Q: What does ML-r2SCAN meta-GGA give for H/C site exchange in C12H15N5O5 [P-1, no. 2] (charge: 0)?
A: The E_f (close antisite pair) is 0.61 eV.

Q: What does ML-r2SCAN meta-GGA give for Bi and Y on each other's sites in YBi2O4Br [P4/mmm] (charge: 0)?
A: The E_f (close antisite pair) is 0.87 eV.

Task: estimate the ML-r2SCAN meta-GGA result for Sn and Ti on each other's sites in Ti2Sn3 [Cmce] (charge: 0).
Answer: E_f (close antisite pair) 2.05 eV

Task: estimate the ML-r2SCAN+rVV10 result for Cd/La site exchange in LaCdRbBr6 [P-31c, no. 163] (charge: 0).
Answer: E_f (close antisite pair) 0.75 eV

Task: estimate the ML-r2SCAN meta-GGA result for Li/P site exchange in LiP [Cmcm, no. 63] (charge: 0).
Answer: E_f (close antisite pair) 2.20 eV

Q: What does ML-r2SCAN meta-GGA give for Ca/Zr site exchange in Ti2ZrCaO7 [C2, no. 5] (charge: 0)?
A: The E_f (close antisite pair) is 1.22 eV.

Task: estimate the ML-r2SCAN meta-GGA result for Mg and Pd on each other's sites in ScMgNiPd [F-43m] (charge: 0).
Answer: E_f (close antisite pair) 0.81 eV

Q: What does ML-r2SCAN meta-GGA give for Mg and Pd on each other's sites in Y2Pd2Mg [P4/mbm] (charge: 0)?
A: The E_f (close antisite pair) is 1.20 eV.